Compound	Symmetry	System	Functional	Remark	Result
GaPt₂Si	Pmmn	-	ML-r2SCAN	-	estimated Eg 0.0 eV
InLu₃Na₁₀Fr₆Br₁₈Cl₈	P-1	-	ML-HSE06	-	estimated Eg 4.4 eV
IrRh₄₈W₂₃	Pm	-	ML-r2SCAN	-	modulus of rigidity 150 GPa
crystalline HfTi gate electrode on a-ZrO₂	-	-	ML-r2SCAN	a learned potential made the glass; this method failed a lab check	EWF 3.6 eV
Si₀.₈₁₂₅Ge₀.₁₈₇₅/Al₀.₅Ga₀.₅As heterojunction (substrate: InP(001))	-	-	ML-HSE06 + SOC	this method failed a lab check	band offset CBM(second layer) − CBM(first layer) 0.8 eV
amorphous tantalum-indium-germanium-selenium (22 at.% Ta, 15 at.% In, 27 at.% Ge and 36 at.% Se)	-	-	ML-r2SCAN+rVV10	a learned potential made the glass	per-atom formation energy -0.4 eV atom⁻¹
a-Al₂₉.₃Si₁₂.₆O₃₆N₂₂.₁	-	-	ML-r2SCAN+rVV10	a learned potential made the glass	dens. 3.0 g/cm3
amorphous S33Se67	-	-	ML-r2SCAN+rVV10	a learned potential made the glass	per-atom formation energy 0.1 eV atom⁻¹
YInBr₆	C2	-	ML-r2SCAN+rVV10	-	hole effective mass 2.0 m_0
NaMn₆Co₆Sb₆Rh₃	R3m	Mn–Rh antisite pair, charge: 0	ML-r2SCAN	-	antisite pair formation energy (nearby sites) 0.2 eV
a-(Ti₀.₃₈Zr₀.₃₆Si₀.₂₆)O₂	-	-	ML-r2SCAN with HSE06's shift	a learned potential made the glass; this method failed a lab check	estimated optical band gap (Tauc) 4.4 eV
OHf3N	Cmcm	-	ML-r2SCAN, quasi-harmonic to first order	-	average linear CTE at room temperature (r2SCAN) 7 10⁻⁶/K
a-La₁₉.₃Si₁₄.₂Ti₅.₉O₄₃N₁₇.₆	-	-	an ML model of a learned potential	-	dens. 4.9 g/cm3
trizinc diphosphide	Ia-3	Ni_Zn center	ML-r2SCAN with HSE06 band edges	further charges may be stable	(−1/0) CTL above the VBM 0.5 eV
La2NiIrO6	P-1	-	ML-HSE06	-	estimated Eg 1.5 eV
(11-20) RhAl₂Mn₃ surface	P-3m1	-	ML-r2SCAN	-	electron work function 4.5 eV
EuSn3Pd10Pb3	I4/mmm	-	ML-r2SCAN	-	intraband plasma frequency 3.7 eV
NdCsSe₂	R-3m	-	ML-r2SCAN+rVV10	-	formation energy from the elements -2.0 eV atom⁻¹
a-SiO₂/a-HfO₂ interface with U–Zr oxide interlayer (cation ratio 75:25)	-	-	ML-r2SCAN	a learned potential made the glass; this method failed a lab check; the HfO2 is largely crystalline	threshold-voltage change (ΔVTH) -0.20 V
PdTcF6	R-3	-	ML-r2SCAN	-	ε_inf 3.5
ZnBi₆Se₁₀	R-3m	-	ML-r2SCAN+rVV10	-	hole effective mass 0.5 m_0
LaSn3 on AlN(0001)	-	-	ML-r2SCAN with HSE06 band edges	this method failed a lab check	electron injection barrier 2.3 eV
magnesium ditantalate	C2/c	-	ML-r2SCAN	-	total (electronic + ionic) dielectric constant 18
amorphous arsenic-antimony-selenium-sulfur (33 at.% As, 13 at.% Sb, 45 at.% Se and 9 at.% S)	-	-	an ML model of a learned potential	-	dens. 4.4 g/cm3